# A fitted model's guesses for possibly hypothetical materials (not simulated directly)

[ML-r2SCAN meta-GGA] SiO2/HfO2 (amorphous, oxide dipole layer with Ce/Tc = 75/25) (remark: a learned potential made the glass; this method failed a lab check; the HfO2 is largely crystalline): threshold shift = -0.452 V